Surrogate-model predictions

At the ML-estimated r2SCAN+rVV10 level, the GaAs(100) [F-43m]/ZnAl₂O₄(100) [Fd-3m] interface shows a work of separation of 2.22 J/m2.
At the ML-estimated r2SCAN+rVV10 level, the PbS(100) [Fm-3m]/IrF₃(10-11) [R-3c] interface shows a work of separation of 1.68 J/m2.
According to ML-estimated r2SCAN+rVV10, the Cu(110) [Fm-3m]/MgCu₂(100) [Fd-3m] interface has a work of separation of 2.93 J/m2.
According to ML-estimated r2SCAN+rVV10, the HfSi(001) [Pnma]/NbGa₃(101) [I4/mmm] interface has a work of separation of 2.79 J/m2.
At the ML-estimated r2SCAN+rVV10 level, I-43d Y2C3(100) on P-421m BaTe3(001) (remark: this method failed a lab check: work of separation) shows a work of separation of 2.33 J/m2.
According to ML-estimated r2SCAN+rVV10, the InSbS₃(001) [Pnma]/CuSbS₂(001) [Pnma] interface has a work of separation of 0.35 J/m2.
According to ML-estimated r2SCAN+rVV10, the Pt₃Si(10-1) [C2/m]/YSi(001) [Cmcm] interface has a work of separation of 3.32 J/m2.
At the ML-estimated r2SCAN+rVV10 level, the Pt(100) [Fm-3m]/LaRh(001) [Cmcm] interface shows a work of separation of 4.05 J/m2.
At the ML-estimated r2SCAN+rVV10 level, the Ti₂AlN(0001) [P6₃/mmc]/Ir₃Ge₇(110) [Im-3m] interface shows a work of separation of 4.3 J/m2.
At the ML-estimated r2SCAN+rVV10 level, the Pt₂Ge₃(001) [Pnma]/Co₂MnSi(111) [Fm-3m] interface shows a work of separation of 3.47 J/m2.
At the ML-estimated r2SCAN+rVV10 level, the ThP(100) [Fm-3m]/Sr₄As₂O(001) [I4/mmm] interface (remark: this method failed a lab check: work of separation) shows a work of separation of 0.72 J/m2.
At the ML-estimated r2SCAN+rVV10 level, the Be(0001) [P6₃/mmc]/LaInO₃(001) [Pnma] interface (remark: this method failed a lab check: work of separation) shows a work of separation of 2.13 J/m2.